At the ML-r2SCAN+rVV10 level, the copper titanium antimonide CuTiSb [No. 156] shows a predicted energy gap of 0.00 eV.
According to ML-r²SCAN, intermetallic Mg2Co3Ga4 [No. 69] has a predicted energy gap of 0.00 eV.